ML-r²SCAN+rVV10 predicts that B59N9H32 glass (at.%, 2.044 g/cc) (remark: a learned potential made the glass) has a tensile modulus of 217 GPa.